Ba₁₆Ge₃Pd₃Pt₂Au₂ (space group #12) by ML-r2SCAN => resistivity–mean free path product (ρλ) 73 ×10⁻¹⁶ Ω m²
Zr₈Au₃Bi (space group #140) by ML-r2SCAN => resistivity–mean free path product (ρλ) 23 ×10⁻¹⁶ Ω m²
PdSnGa (space group #216) by ML-r2SCAN+rVV10 => resistivity–mean free path product (ρλ) 10 ×10⁻¹⁶ Ω m²
Y₃Pt₅Si (space group #74) by ML-r2SCAN => resistivity–mean free path product (ρλ) 24 ×10⁻¹⁶ Ω m²
W8Mn (space group P4mm) by ML-r2SCAN => resistivity–mean free path product (ρλ) 13 ×10⁻¹⁶ Ω m²
SrPt₆Si₄ (space group #164) by ML-r2SCAN => resistivity–mean free path product (ρλ) 19 ×10⁻¹⁶ Ω m²
V₂FeNi₆ (space group #12) by ML-r2SCAN => resistivity–mean free path product (ρλ) 14 ×10⁻¹⁶ Ω m²
MgZrW₂ (space group #123) by ML-r2SCAN => resistivity–mean free path product (ρλ) 10 ×10⁻¹⁶ Ω m²
Sc₆CoIr₅ (space group #65) by ML-r2SCAN => resistivity–mean free path product (ρλ) 28 ×10⁻¹⁶ Ω m²
Ca₂PdAu (space group #123) by ML-r2SCAN => resistivity–mean free path product (ρλ) 14 ×10⁻¹⁶ Ω m²
Sn₅RhAg₄ (space group #123) by ML-r2SCAN => resistivity–mean free path product (ρλ) 12 ×10⁻¹⁶ Ω m²
Pr2NbC2 (space group P42/mnm) by ML-r2SCAN => resistivity–mean free path product (ρλ) 30 ×10⁻¹⁶ Ω m²